Rough figures, taken from calculations and perturbed at random.

Approximate r2SCAN | W3Os on amorphous HfO2 (remark: a learned potential made the glass) | unrelaxed work of adhesion | 3.07 J/m^2
Density functional theory with approximate r2SCAN puts the ΔE_seg (GaN bulk → interface) for Al- or Ga-site Mg at the Al0.25Ga0.75N-on-GaN(0001) interface (2.85 x 10^14 cm^-2) at about 0.00 eV.
We consider In0.5Al0.5P on (001) In0.5Ga0.5P with O substitution for P at the interface (1.55 x 10^14 cm^-2), for which the approximate HSE06 ΔE_seg (In0.5Al0.5P bulk → interface) is 0.01 eV.
For a complex of a N-on-O substitution and an Al-on-Hf substitution in monoclinic ordered Hf0.5Zr0.5O2 (Pc, atomically ordered alloy), we find the approximate HSE06 pairing energy (Al_Hf[1−] + N_O[1−] → (Al_Hf–N_O)[2−], energy cost of separating the pair) to be -0.1 eV.
